Machine-learning estimates, not calculations

{"compound": "Sc(0001)/MoN-terminated MoN(11−20)", "method": "surrogate r²SCAN+rVV10", "remark": "this method has passed no lab check, and failed one on pairs that react", "ideal work of separation (W_sep) [J/m²]": 4.2}
{"compound": "Li₂Se(110) [Fm-3m]/NdS₂(100) [P2₁/c] interface", "method": "surrogate r²SCAN+rVV10", "separation work [J/m²]": 0.71}
{"compound": "Pnma PtSi(011) on R-3m Th3N4(0001)", "method": "surrogate r²SCAN+rVV10", "remark": "this method failed a lab check: work of separation", "separation work [J/m²]": 2.21}
{"compound": "I41/amd Sn(100) on P63/mmc InGaO3(0001)", "method": "surrogate r²SCAN+rVV10", "remark": "this method failed a lab check: work of separation", "separation work [J/m²]": 0.75}
{"compound": "P63/mcm Ti5Si3(10-10) on I41md TaP(103)", "method": "surrogate r²SCAN+rVV10", "separation work [J/m²]": 3.84}
{"compound": "Mo(100) [Im-3m]/La(0001) [P6₃/mmc] interface", "method": "surrogate r²SCAN+rVV10", "separation work [J/m²]": 3.28}
{"compound": "TaIrTe₄(001) [Pmn2₁]/Bi₂O₂Se(101) [I4/mmm] interface", "method": "surrogate r²SCAN+rVV10", "remark": "this method failed a lab check: work of separation", "separation work [J/m²]": 0.38}
{"compound": "InTe(100) [Fm-3m]/PtCoO₂(0001) [R-3m] interface", "method": "surrogate r²SCAN+rVV10", "separation work [J/m²]": 3.26}
{"compound": "Ni(001)/Ti-terminated Ti₂SnC(0001)", "method": "surrogate r²SCAN+rVV10", "remark": "this method has passed no lab check, and failed one on pairs that react", "ideal work of separation (W_sep) [J/m²]": 5.25}
{"compound": "Cu₁₅Si₄(110) [I-43d]/FePd(001) [P4/mmm] interface", "method": "surrogate r²SCAN+rVV10", "separation work [J/m²]": 3.92}
{"compound": "Co₂Si(001) [Pnma]/ScS(100) [Fm-3m] interface", "method": "surrogate r²SCAN+rVV10", "separation work [J/m²]": 2.55}
{"compound": "Im-3m K(110) on P63/mmc Dy(0001)", "method": "surrogate r²SCAN+rVV10", "separation work [J/m²]": 0.67}
{"compound": "HoTl(100) [Pm-3m]/NbO(100) [Pm-3m] interface", "method": "surrogate r²SCAN+rVV10", "separation work [J/m²]": 3.15}
{"compound": "P6/mmm AlB2(0001) on P63/mmc Tb(10-10)", "method": "surrogate r²SCAN+rVV10", "separation work [J/m²]": 3.92}
{"compound": "P4/nmm PaAs2(001) on Fm-3m CeO2(111)", "method": "surrogate r²SCAN+rVV10", "remark": "this method failed a lab check: work of separation", "separation work [J/m²]": 1.49}
{"compound": "I4/mmm BaO2(001) on Pnma SrCO3(101)", "method": "surrogate r²SCAN+rVV10", "separation work [J/m²]": 0.46}
{"compound": "InGaO₃(11-20) [P6₃/mmc]/SrHfO₃(010) [Pnma] interface", "method": "surrogate r²SCAN+rVV10", "separation work [J/m²]": 2.14}
{"compound": "Hf₅Al₃N(10-10) [P6₃/mcm]/Mo₂B(001) [I4/mcm] interface", "method": "surrogate r²SCAN+rVV10", "separation work [J/m²]": 4.4}
{"compound": "NdZn(110) [Pm-3m]/Au(110) [Fm-3m] interface", "method": "surrogate r²SCAN+rVV10", "separation work [J/m²]": 3.02}
{"compound": "Pm-3m YMg(100) on R-3m Sb2Te3(0001)", "method": "surrogate r²SCAN+rVV10", "remark": "this method failed a lab check: work of separation", "separation work [J/m²]": 2.62}
{"compound": "Lu(10-11) [P6₃/mmc]/MgO(100) [Fm-3m] interface", "method": "surrogate r²SCAN+rVV10", "remark": "this method failed a lab check: work of separation", "separation work [J/m²]": 0.93}
{"compound": "TiGa₃(101) [I4/mmm]/SrV₂O₆(100) [Pnma] interface", "method": "surrogate r²SCAN+rVV10", "remark": "this method failed a lab check: work of separation", "separation work [J/m²]": 1.04}
{"compound": "Pm-3m FeNi3(111) on P-3m1 TiSe2(0001)", "method": "surrogate r²SCAN+rVV10", "separation work [J/m²]": 1.45}
{"compound": "Ru₂Si(010) [Pnma]/Pd(111) [Fm-3m] interface", "method": "surrogate r²SCAN+rVV10", "separation work [J/m²]": 4.39}
{"compound": "Nb₂GaC(0001) [P6₃/mmc]/GeO₂(100) [P4₂/mnm] interface", "method": "surrogate r²SCAN+rVV10", "remark": "this method failed a lab check: work of separation", "separation work [J/m²]": 4.1}
{"compound": "P63/mmc LiO(0001) on P-3m1 CaMg2N2(0001)", "method": "surrogate r²SCAN+rVV10", "separation work [J/m²]": 1.15}
{"compound": "Co(10-11) [P6₃/mmc]/CaMg₂Bi₂(0001) [P-3m1] interface", "method": "surrogate r²SCAN+rVV10", "remark": "this method failed a lab check: work of separation", "separation work [J/m²]": 1.64}
{"compound": "LaSb(100) [Fm-3m]/YSi₂(10-10) [P6/mmm] interface", "method": "surrogate r²SCAN+rVV10", "separation work [J/m²]": 1.06}
{"compound": "NbN(100) [Fm-3m]/BaMoO₃(100) [Pm-3m] interface", "method": "surrogate r²SCAN+rVV10", "separation work [J/m²]": 2.14}
{"compound": "CaBr₂(100) [Pnnm]/SnS(100) [Pnma] interface", "method": "surrogate r²SCAN+rVV10", "separation work [J/m²]": 0.2}
{"compound": "TbHg(100) [Pm-3m]/GdGaO₃(100) [Pnma] interface", "method": "surrogate r²SCAN+rVV10", "remark": "this method failed a lab check: work of separation", "separation work [J/m²]": 1.99}
{"compound": "R-3m AgScO2(11-20) on R-3m NaScO2(10-11)", "method": "surrogate r²SCAN+rVV10", "separation work [J/m²]": 1.89}